{"formula": "Lu12AlTh10O38(PO4)", "sg": "P212121", "xc": "ML-r2SCAN", "estimated bandgap energy [eV]": 4.48}